Estimates, from a fitted model

# ML-estimated bulk modulus K [GPa]; ML-estimated average atomic volume [Å³]; ML-estimated thermal conductivity [W/(m K)]; ML-estimated elastic modulus [GPa]; ML-estimated hardness [GPa]
CeIrSi5 (P4/mmm) 126 17.27 8.0 180 8.9
Ir0.2Ru0.8 321 13.65 86 490 3.68
Ni3La2Ge3Se12 49.2 23.1 1.06 63 2.90
Fe0.2Al0.8 (P63/mmc) 113 14.69 9.4 170 5.8
CeFe4Ge2 (cerium iron germanide) 116 15.27 4.80 140 6.5
Nb2GaCuSe6 (niobium gallium copper selenide) 57 21.6 1.83 72 3.54
Os0.98O0.02 (osmium oxide) 408 13.92 94 657 6.3
Br2CuO6 23.2 14.68 2.11 39 2.30